Al4C3 (R-3m), hydrogen in an interstitial position, at the allowed chemical potentials that minimize its formation energy by ML-r2SCAN with HSE06 band edges (remark: further charges may be stable) -> formation energy with the Fermi level at midgap 1.40 eV
GaSe (0001) (P6_3/mmc)/Al2O3 (100) (C2/m) by ML-r2SCAN+rVV10 with HSE06 band edges -> valence-band edge of GaSe above that of Al2O3 2.43 eV
β-Al0.5In0.5GaO3/β-Al1.25In0.5Ga0.25O3 heterostructure, strained to β-Al2O3 (010) by an ML model of a dielectric-dependent hybrid + SOC (remark: this method failed a lab check) -> conduction-band edge of β-Al1.25In0.5Ga0.25O3 above that of β-Al0.5In0.5GaO3 0.54 eV
Hf7Zn32TeMo8 (Cmcm) by ML-r²SCAN -> ħω_p 2.28 eV
amorphous SiO2/HfO2 with a mixed-oxide dipole layer (75% Pm, 25% Ti) by ML-r²SCAN (remark: a learned potential made the glass; this method failed a lab check; the HfO2 is largely crystalline) -> shift in threshold voltage -0.407 V
Ca2OMn3 (R-3m), (11-20) surface plane by ML-r²SCAN -> electron work function 3.01 eV
InNbO4 (010) (P2/c)/BeP2 (110) (C2/c) junction by ML-r2SCAN+rVV10 (remark: this method failed a lab check) -> work of separation 1.25 J m-2
Al with Mg in solid solution (550 K) by ML-r²SCAN -> grain boundary segregation free energy -0.32 eV
RhF3 (R-3c), sulfur replacing fluorine by ML-HSE (remark: further charges may be stable) -> (0/−1) CTL above the VBM 2.78 eV
Fm-3m Ir(111) on Fm-3m Ba2MgWO6(110) by ML-r2SCAN+rVV10 with HSE06 band edges (remark: this method failed a lab check) -> φBn 1.02 eV
UN (R-3m), (0001) surface by ML-RPBE -> ΔE_ads(CO) at the RPBE level -1.45 eV
NaLi3WO5 (P-1), (001) surface plane, from the bulk band edges by ML-r²SCAN -> ionization potential (IP) 4.96 eV
InAs/In0.125Al0.25Ga0.625As heterostructure, strained to GaAs (001) by ML-HSE06 + SOC (remark: this method failed a lab check) -> conduction-band edge of In0.125Al0.25Ga0.625As above that of InAs 0.71 eV
SrCu2O2 (I4_1/amd), nitrogen replacing oxygen by ML-r2SCAN with HSE06 band edges (remark: further charges may be stable) -> (+1/0) CTL above the VBM 0.42 eV
Pd (111)/BaSO4 (001) interface by ML-r2SCAN+rVV10 (remark: this method failed a lab check) -> work of separation 0.59 J m-2
Ca6TiMnN7 (Pbca) by ML-r²SCAN -> modulus of rigidity 49 GPa
KScW2O8 (C2/c), temperature: 300 by ML-r²SCAN -> mean κ_lat at 300 K with no phonon–isotope scattering (r2SCAN phonon BTE) 2.63 W m-1 K-1
InGa4As5 (P21), interstitial Ni by an ML model of the study of a defect (r2SCAN+rVV10, against HSE06's band edges) (remark: further charges may be stable) -> ΔEf of the defect at midgap under optimal growth conditions for its formation 1.78 eV
SrGeTeO6 (11-20) (P312)/Si (111) (Fd-3m) junction, fit 4 by ML-r2SCAN+rVV10 (remark: this method failed a lab check) -> work of separation 3.10 J m-2
Au (111)/TiO2-terminated SrTiO3 (001) interface by ML-r2SCAN+rVV10 with HSE06 band edges -> φBn 0.87 eV
Mn18H26C9N6O8 (P-1) by ML-HSE -> predicted VBM–CBM gap 2.33 eV
TbCoH4BrClO4 (P-1) by ML-r²SCAN -> modulus of rigidity 17.6 GPa
Ge0.5Sc0.5O1.5N0.17/GaN by ML-r2SCAN with hybrid band edges (remark: a learned potential made the glass; this method failed a lab check) -> conduction band offset (barrier for electrons) 1.45 eV
In6CuAs4SeS3 (Pmn21) by ML-HSE06+D3 -> heat of formation -0.41 eV per atom
Sn7SiO16 (I4mm), tin-site vacancy by ML-r2SCAN with HSE06 band edges (remark: further charges may be stable) -> (+1/0) CTL above the VBM 1.10 eV
Ti5AgAl4 (P4/mmm) by ML-r²SCAN -> mean linear CTE at 300 K 9.9 ×10⁻⁶ K⁻¹
a-Y26.3Si12.4O55.8N5.5 by ML-HSE (remark: a learned potential made the glass) -> predicted band gap including tail states 4.67 eV
LaMg2 (100) (Fd-3m)/PdTe (10-10) (P6_3/mmc) junction by ML-r2SCAN+rVV10 (remark: this method failed a lab check) -> work of separation 2.42 J m-2
Pt3Sn(111) on GeO2(110) (rutile structure) by ML-r2SCAN+rVV10 with HSE06 band edges -> φBn 0.73 eV
TaIr on top of CdSe (0001) by ML-r²SCAN -> interface energy per unit area 1.05 J m-2
Hg3Be2O5 (P4_2/mnm) by ML-r²SCAN -> heat of formation -1.26 eV per atom
Al with Te in solid solution (550 K) by ML-r²SCAN -> grain boundary segregation free energy -1.09 eV